Predictions of a model fitted to DFT for known or invented materials (not first-principles results).

Within ML-r2SCAN+rVV10, FrRb5TiI9Br (P-6m2) is found to have a hole effective mass of 2.10 m0. Within ML-r2SCAN+rVV10, Pm-3m KZnF3(100) on P-4m2 CdHgTe2(001) [zincblende (100)] (remark: this method failed a lab check) is found to have an ideal work of separation (W_sep) of 0.43 J/m2. CaTeHf2(011) surface (Immm) was studied in ML-r2SCAN, where its work function φ equals 3.14 eV. amorphous Nb0.7Mg0.3O2.05 on Si was studied in ML-r2SCAN with hybrid band edges (remark: a learned potential made the glass; this method failed a lab check), where its CBO (Nb0.7Mg0.3O2.05 − Si) equals 0.43 eV. Within ML-r2SCAN, the (001) surface of NiV2O6 (P21/c) is found to have a surface energy per unit area of 0.73 J/m2. Within ML-r2SCAN with HSE06's shift, amorphous Ti81Sc19 oxide (remark: a learned potential made the glass; this method failed a lab check) is found to have an estimated optical band gap (Tauc) of 4.09 eV. C6H6MgN8O4(10-2) surface (P21/c) (from the bulk band edges) was studied in ML-r2SCAN+rVV10, where its E_vac − E_VBM equals 7.11 eV. A neutral vacant oxygen site in Lu3Mg6ScO12 (P21/c) (under oxygen-rich conditions) was studied in ML-r2SCAN, where its energy of formation equals 7.14 eV.